README: all listed values are machine-learned estimates of what the stated method would give and should not be cited as calculations or measurements. Some random noise has been added.

Property: pair stabilization energy (energy saved by combining two neutral defects into a neutral complex); system: the first-neighbour pair formed by substitutional Li on the Te site and a single P atom replacing Mo in monolayer MoTe2; estimated HSE06 value: about 2.0 eV.
The estimated HSE06 functional places the neutral-pair binding energy (positive when the pair is more stable than its separate neutral parts) for a vacancy on the Cd sublattice directly beside P on the Te sublattice in zinc-blende CdTe at -0.07 eV.
Note that the estimated HSE06 defect-pair binding energy for one C atom in place of a host Ga atom and the Sr-on-Ga substitution in adjacent positions in the β-Ga2O3 lattice (remark: all defects neutral) is 3.77 eV.
For In2O3 (Ia-3) containing Al substituting for In and the N interstitial as nearest neighbours, we find the estimated HSE06 neutral-pair binding energy to be 1.30 eV.
